Surrogate-model predictions

Compound & Symmetry & System & Method & Result \\
\hline
zinc telluride & - & Mo–C complex ($\mathrm{Mo_{Zn}}$–$\mathrm{C_{Te}}$) & ML-estimated DFT-HSE06 & E$_b$ for neutral pair from neutral constituents (positive = bound) 1.11 eV \\
zircon (ZrSiO$_4$) & - & Li–Sr complex ($\mathrm{Li_{i}}$–$\mathrm{Sr_{Si}}$) & surrogate DFT-HSE06 & E$_b$ for $\mathrm{Sr_{Si}}^{-}$ + $\mathrm{Li_{i}}^{+}$ ⇌ ($\mathrm{Sr_{Si}}$-$\mathrm{Li_{i}}$)$^{0}$ (positive = bound) 0.95 eV \\
diamond cubic Si & Fd-3m & Ag on Si's site next to Au on Si's site & ML-predicted DFT-HSE06 & E$_b$ for neutral pair from neutral constituents (positive = bound) 1.72 eV \\
gallium arsenide & - & Re–Al complex ($\mathrm{Re_{Ga}}$–$\mathrm{Al_{Ga}}$) & ML-predicted DFT-HSE06 & E$_b$ for $\mathrm{Al_{Ga}}^{0}$ + $\mathrm{Re_{Ga}}^{2+}$ ⇌ ($\mathrm{Al_{Ga}}$-$\mathrm{Re_{Ga}}$)$^{2+}$ (positive = bound) -0.04 eV \\
theta-Al2O3 & C2/m & C on O's site next to interstitial vanadium (V, which isn't a vacancy) & ML-estimated DFT-HSE06 & E$_b$ for $\mathrm{C_{O}}^{2+}$ + $\mathrm{vanadium_{i}}^{2+}$ ⇌ ($\mathrm{C_{O}}$-$\mathrm{vanadium_{i}}$)$^{4+}$ (positive = bound) -0.94 eV \\
ceria (CeO$_2$) & Fm$\bar{3}$m, #225 & Ti–B complex ($\mathrm{Ti_{Ce}}$–$\mathrm{B_{Ce}}$) & ML-estimated DFT-HSE06 & E$_b$ for $\mathrm{B_{Ce}}^{2-}$ + $\mathrm{Ti_{Ce}}^{-}$ ⇌ ($\mathrm{B_{Ce}}$-$\mathrm{Ti_{Ce}}$)$^{3-}$ (positive = bound) 0.32 eV \\
disilicon dinitride oxide & Cmc2$_1$, #36 & Ga–F complex ($\mathrm{Ga_{Si}}$–$\mathrm{F_{O}}$) & surrogate DFT-HSE06 & E$_b$ for neutral pair from neutral constituents (positive = bound) 5.34 eV \\
zinc-blende silicon carbide & - & Co–Sb complex ($\mathrm{Co_{i}}$–$\mathrm{Sb_{Si}}$) & ML-predicted DFT-HSE06 & E$_b$ for Fermi level in the middle of the gap (positive = bound) -0.6 eV \\
α-quartz germanium dioxide & - & K–C complex ($\mathrm{K_{i}}$–$\mathrm{C_{i}}$) & surrogate DFT-HSE06 & E$_b$ for $\mathrm{C_{i}}^{+}$ + $\mathrm{K_{i}}^{+}$ ⇌ ($\mathrm{C_{i}}$-$\mathrm{K_{i}}$)$^{2+}$ (positive = bound) -0.23 eV \\
monoclinic zirconia & P2$_1$/c, #14 & Cu–Ti complex ($\mathrm{Cu_{i}}$–$\mathrm{Ti_{Zr}}$) & surrogate DFT-HSE06 & E$_b$ for Fermi level in the middle of the gap (positive = bound) 0.39 eV \\
zinc-blende Si$_{0.5}$Ge$_{0.5}$ & - & N–Lu complex ($\mathrm{N_{Ge}}$–$\mathrm{Lu_{Si}}$), an ordered alloy & surrogate DFT-HSE06 & E$_b$ for $\mathrm{Lu_{Si}}^{-}$ + $\mathrm{N_{Ge}}^{-}$ ⇌ ($\mathrm{Lu_{Si}}$-$\mathrm{N_{Ge}}$)$^{2-}$ (positive = bound) 1.15 eV \\
bixbyite In2O3 & Ia-3 & I on O's site next to Y on In's site & surrogate DFT-HSE06 & E$_b$ for $\mathrm{I_{O}}^{+}$ + $\mathrm{Y_{In}}^{0}$ ⇌ ($\mathrm{I_{O}}$-$\mathrm{Y_{In}}$)$^{+}$ (positive = bound) 0.03 eV \\